These calculated values have been blurred a little, so none is exact

With approximate DFT-HSE06, we obtain for In on Hf's site next to In on Hf's site in monoclinic HfO2 in P21/c an E(2-/0) - E_VBM of 1.31 eV.
With approximate DFT-HSE06, we obtain for a complex of F at the O position and N at the O position (F_O–N_O) in m-zirconium(IV) oxide (remark: F_O–N_O(+5) may not be converged) an E(3+/5+) - E_VBM of 1.8 eV.
Calculations on interstitial H next to interstitial O in α-quartz SiO2 in P3221 with approximate DFT-HSE06 yield an E(-/0) - E_VBM of 2.48 eV.
With approximate DFT-HSE06, we obtain for a complex of F at the O position and N at the O position (F_O–N_O) in rhombohedral lanthanum aluminium oxide (remark: the host may rearrange around F_O–N_O(+3); the host may rearrange around F_O–N_O(+2)) an E(2+/3+) - E_VBM of 1.29 eV.
With approximate DFT-HSE06, we obtain for a complex of B at the C position and S at the C position (B_C–S_C) in 4H-carborundum an E(-/0) - E_VBM of 3.29 eV.
Calculations on Bi on Si's site next to interstitial C in diamond cubic Si in Fd-3m with approximate DFT-HSE06 (remark: at or just beyond a band edge in HSE06) yield an E(+/2+) - E_VBM of 0.19 eV.
Calculations on C on Al's site in α-Al2O3 in R-3c with approximate DFT-HSE06 yield an E(0/+) - E_VBM of 4.9 eV.
With approximate DFT-HSE06, we obtain for Y on Al's site next to a vacancy of N in wurtzite AlN in P63mc an E(2-/-) - E_VBM of 5.56 eV.
With approximate DFT-HSE06, we obtain for a complex of Mg at the B position and a vacancy on the N sublattice (Mg_B–V_N) in cubic boron nitride an E(2-/-) - E_VBM of 5.6 eV.
Calculations on a complex of B at the Ga position and an interstitial H atom (B_Ga–H_i) in cubic gallium monoarsenide with approximate DFT-HSE06 yield an E(0/+) - E_VBM of 0.05 eV.
Calculations on Ta on Mo's site next to interstitial H in 2H-MoS2 in P63/mmc with approximate DFT-HSE06 yield an E(-/0) - E_VBM of 1.23 eV.
With approximate DFT-HSE06, we obtain for a complex of Si at the Zn position and a vacancy on the O sublattice (Si_Zn–V_O) in B4 zinc monoxide (remark: Si_Zn–v_O(+4) may not be converged) an E(2+/4+) - E_VBM of 1.13 eV.
Calculations on a complex of a vacancy on the O sublattice and an interstitial H atom (V_O–H_i) in hafnium zirconate (HfZrO4) in #7 (alloy in an ordered configuration) with approximate DFT-HSE06 yield an E(3-/2-) - E_VBM of 5.04 eV.